Surrogate-model predictions

formula & functional & remark & work of separation W_sep [J m-2] \\
\hline
film of fcc Pt(111) on rhombohedral SbI3(0001) & surrogate r2SCAN+rVV10 & this method failed a lab check: work of separation & 0.83 \\
film of C15 MgCu2(110) on orthorhombic Pd2B(110) & surrogate r2SCAN+rVV10 & - & 3.12 \\
film of monoclinic LaNbO4(110) on cubic Rb2O(100) & surrogate r2SCAN+rVV10 & - & 1.3 \\
film of cubic PdCu3(100) on tetragonal MoSi2(001) & surrogate r2SCAN+rVV10 & - & 3.86 \\